Estimates for ideal, clean interfaces

{"formula": "Sn(100) deposited on calcite-type MgCO₃(101̄4)", "xc": "ML-estimated r²SCAN+rVV10", "remark": "this method failed a lab check: a work of adhesion's change between two substrates", "separation work [J m-2]": 0.33}
{"formula": "cubic Nb₃Ge(111)/hexagonal CaAgAs(0001)", "xc": "ML-estimated r²SCAN+rVV10", "remark": "this method failed a lab check: work of separation", "ideal work of separation (W_sep) [J m-2]": 1.48}
{"formula": "Fm-3m Cu(100) on Pnma Ca2Sn(100)", "xc": "ML-estimated r²SCAN+rVV10", "remark": "this method failed a lab check: work of separation", "ideal work of separation (W_sep) [J m-2]": 1.7}
{"formula": "cubic Nb₃Sn(100)/rhombohedral AgInO₂(011̄2)", "xc": "ML-estimated r²SCAN+rVV10", "remark": "this method failed a lab check: work of separation", "ideal work of separation (W_sep) [J m-2]": 2.93}
{"formula": "V(110) deposited on Ga₂O₃(112̄0) (corundum type)", "xc": "ML-estimated r²SCAN+rVV10", "remark": "this method failed a lab check: a work of adhesion's change between two substrates", "separation work [J m-2]": 4.25}
{"formula": "tetragonal Ag₄SiO₄(111)/cubic HfO₂(110)", "xc": "ML-estimated r²SCAN+rVV10", "ideal work of separation (W_sep) [J m-2]": 1.54}
{"formula": "Pm-3m VTc(111) on Cmcm TlI(001)", "xc": "ML-estimated r²SCAN+rVV10", "remark": "this method failed a lab check: work of separation", "ideal work of separation (W_sep) [J m-2]": 1.47}
{"formula": "orthorhombic Nb₂B₃(010)/tetragonal AgAlS₂(110)", "xc": "ML-estimated r²SCAN+rVV10", "remark": "this method failed a lab check: work of separation", "ideal work of separation (W_sep) [J m-2]": 2.18}
{"formula": "hexagonal VP(101̄0)/cubic GeTe(111)", "xc": "ML-estimated r²SCAN+rVV10", "remark": "this method failed a lab check: work of separation", "ideal work of separation (W_sep) [J m-2]": 0.81}
{"formula": "cubic GaAs(100)/rhombohedral Ca₂AsI(101̄4)", "xc": "ML-estimated r²SCAN+rVV10", "ideal work of separation (W_sep) [J m-2]": 0.71}
{"formula": "cubic MgAu(110)/rhombohedral BiAlO₃(112̄0)", "xc": "ML-estimated r²SCAN+rVV10", "remark": "this method failed a lab check: work of separation", "ideal work of separation (W_sep) [J m-2]": 1.48}
{"formula": "orthorhombic PdSi(101)/trigonal PtSe₂(0001)", "xc": "ML-estimated r²SCAN+rVV10", "ideal work of separation (W_sep) [J m-2]": 0.89}